Estimated by a model fitted to DFT

1. tin monoxide (P4/nmm, No. 129), interstitial Hf (Hf_i) diffusion, tetragonal, charge state +4: ML-estimated DFT-HSE06 migration barrier 1.23 eV
2. yttria (Ia-3, No. 206), interstitial Ar (Ar_i) diffusion, bixbyite, charge state 0: ML-predicted DFT-r2SCAN migration barrier 1.35 eV
3. 3C-silicon carbide, nearest-neighbor C_Si–Cu_i pair: ML-predicted DFT-HSE06 pair binding energy for Fermi energy at the conduction band edge (positive if bound) 0.73 eV
4. HfO2 (Pca21), Li on Hf's site next to Si on Hf's site: ML-predicted DFT-HSE06 (remark: shallow levels aren't counted) donor level (+/0) above E_v 0.88 eV
5. tetragonal SrTiO3 (I4/mcm), Cd on Sr's site next to interstitial K: ML-predicted DFT-HSE06 pair binding energy for (Cd_Sr–K_i) (q = +1) from Cd_Sr (q = 0) + K_i (q = +1) (positive if bound) 0.2 eV
6. h-BN (P63/mmc), C on N's site next to K on B's site: ML-estimated DFT-HSE06 pair binding energy for (C_N–K_B) (q = -2) from C_N (q = -1) + K_B (q = -1) (positive if bound) 0.29 eV
7. 2H-tungsten disulfide (P6_3/mmc, No. 194), nearest-neighbor Se_S–H_i pair: surrogate DFT-HSE06 pair binding energy for neutral pair from neutral constituents (positive if bound) 0.01 eV
8. rutile germania (P4_2/mnm, No. 136), nearest-neighbor Te_O–Zr_Ge pair: ML-estimated DFT-HSE06 (remark: shallow levels aren't counted) transition level (5+/4+) above E_v 0.21 eV
9. lanthana (P-3m1, No. 164), interstitial Ta (Ta_i) diffusion, hexagonal, charge state +5: estimated DFT-r2SCAN migration barrier 1.79 eV
10. zinc-blende SiGe (F-43m), vacancy of Si next to interstitial Fe, an ordered alloy: ML-estimated DFT-HSE06 (remark: shallow levels aren't counted) donor level (+/0) above E_v 0.08 eV
11. diamond-cubic germanium (Fd-3m, No. 227), nearest-neighbor In_Ge–O_Ge pair: ML-DFT-HSE06 (remark: shallow levels aren't counted) acceptor level (0/−) above E_v 0.57 eV
12. rhombohedral LAO (R-3c, No. 167), nearest-neighbor Al_La–Cl_O pair: ML-predicted DFT-HSE06 (remark: shallow levels aren't counted) acceptor level (0/−) above E_v 5.27 eV